Machine-learning estimates, not calculations

1. TaP(001) on a MgTa2O6(100) substrate: surrogate r2SCAN+rVV10 (remark: this method failed a lab check: work of separation) work per unit area to separate the interface into two free surfaces 2.55 J/m2